Machine-learned estimates follow: all values approximate what the named method would give, and none is a calculation or measurement. Some random noise has been added.

As for interstitial Ti attached to the vacancy-centred BV cluster in Ge, the interstitial detachment energy (cost of moving the added interstitial far from the cluster, all species neutral) with surrogate HSE06 comes out at 4.5 eV.
Turning to Ge containing one Ru atom in an interstitial position attached to the dopant-decorated vacancy Mg3V (remark: all defects neutral), the surrogate HSE06 interstitial trapping energy amounts to about 2.1 eV.
The surrogate HSE06 data give the binding energy (neutral pair relative to its separate neutral parts, positive if bound) for a complex of the Re_Si substitutional defect and the C_i defect at nearest-neighbour separation in SiGe as 2.5 eV.
Surrogate HSE06 predicts the interstitial trapping energy (energy before capture minus energy after, neutral charge states throughout) for the Fe interstitial added to a dopant-vacancy complex of composition Ga2V in germanium to be about 3.21 eV.
With exchange and correlation described by surrogate HSE06, the neutral-state binding energy for the first-neighbour pair formed by one S atom in an interstitial position and the C_i defect in germanium is 1.01 eV.
